Rough figures, taken from calculations and perturbed at random.

For reference, the approximate HSE06 energy at the top of the highest solute-atom jump for the Ga–vacancy pair moving on the B sublattice in cubic BAs (F-43m, zinc-blende, q = -3) (remark: The r2SCAN search in 216 sites also met a path whose top is at only about 3.4 eV) is about 1.64 eV.
The entry for the Mg–vacancy pair moving on the Zn sublattice in ZnTe (q = -2) records the approximate HSE06 energy at the top of the highest solute-atom jump as about 0.76 eV.
Density functional theory with approximate r2SCAN puts the energy at the top of the highest solute-atom jump for the Ge–vacancy pair moving on the Au sublattice in Au at about 0.04 eV.
For a system consisting of N migration by the vacancy mechanism in SnO2 (P42/mnm, rutile, on O's site, paired with a vacancy of O, charge +1), the approximate r2SCAN energy at the top of the highest solute-atom jump is about 1.9 eV.
Note on the Sn–vacancy pair moving on the C sublattice in cubic C (Fd-3m, diamond-cubic, q = -2) (remark: r2SCAN's barrier changed by -0.90 eV from the smaller supercell to the larger, so it may not be converged in the cell's size): energy at the top of the highest solute-atom jump with approximate r2SCAN is 9.3 eV.
Turning to the vanadium–vacancy pair moving on the Ag sublattice in Ag, the approximate r2SCAN energy at the top of the highest solute-atom jump amounts to about 0.1 eV.
We report the approximate r2SCAN energy at the top of the highest solute-atom jump for the Ga–vacancy pair moving on the In sublattice in InP (q = -3) as 1.65 eV.
We report the approximate HSE06 energy at the top of the highest solute-atom jump for Be migration by the vacancy mechanism in GaN (P63mc, wurtzite, on Ga's site, paired with a vacancy of Ga, charge -4) (remark: The guest and the vacancy have formal charges of one sign, so they may repel, and be kept together only by the definition) as 1.84 eV.
In this work, the energy at the top of the highest solute-atom jump for the In–vacancy pair moving on the Y sublattice in rhombohedral YOF (R-3m, rhombohedral, q = -3) at the approximate r2SCAN level is 1.71 eV.
The energy at the top of the highest solute-atom jump obtained with approximate r2SCAN for the Ti–vacancy pair moving on the Au sublattice in Au is 1.27 eV.
The predicted energy at the top of the highest solute-atom jump for the B–vacancy pair moving on the Al sublattice in AlN (q = -3), using approximate HSE06, is 1.18 eV.
